Crystal	Method	Remark	low-frequency dielectric constant
amorphous Zn33B28Co25Si14 oxide	ML-r2SCAN meta-GGA	a learned potential made the glass	8
amorphous As₂₀Se₆₀Te₂₀	ML-r2SCAN meta-GGA	a learned potential made the glass	15
amorphous Ta₀.₆₅Sr₀.₃₅O₀.₇₉N₀.₇₉	ML-r2SCAN meta-GGA	a learned potential made the glass	18
amorphous As49Ge27Ir14Sn10 oxide	ML-r2SCAN meta-GGA	a learned potential made the glass	9
amorphous ZrO₂-SrO-HfO₂ (molar ratio 53:27:20)	ML-r2SCAN meta-GGA	a learned potential made the glass	19
amorphous TiO₂-In₂O₃ (molar ratio 84.4:15.6)	ML-r2SCAN meta-GGA	a learned potential made the glass	27
amorphous Ta₀.₆₁Sc₀.₃₉O₁.₉₆N₀.₁	ML-r2SCAN meta-GGA	a learned potential made the glass	20
amorphous Se₄₉As₃₂Ti₁₂Sn₇	ML-r2SCAN meta-GGA	a learned potential made the glass	17
amorphous Zr75Al13Ba12 oxide	ML-r2SCAN meta-GGA	a learned potential made the glass	20
amorphous As40Ge24Se36	ML-r2SCAN meta-GGA	a learned potential made the glass	13
Si30Ca12.2O28.9N28.9 glass	ML-r2SCAN meta-GGA	a learned potential made the glass	9
amorphous Si82N9B9 at 2.330 g/cm³	ML-r2SCAN meta-GGA	a learned potential made the glass	18
amorphous La₂O₃-TiO₂-Nb₂O₅ (molar ratio 27.6:50.7:21.6)	ML-r2SCAN meta-GGA	a learned potential made the glass	25
amorphous Si₀.₅₂B₀.₂₄Y₀.₂₄O₀.₅₉N₀.₇₈	ML-r2SCAN meta-GGA	a learned potential made the glass	10
amorphous Ga39Ge15As5Te41	ML-r2SCAN meta-GGA	a learned potential made the glass	18
amorphous Y52Ni48 oxynitride with 11% N	ML-r2SCAN meta-GGA	a learned potential made the glass	17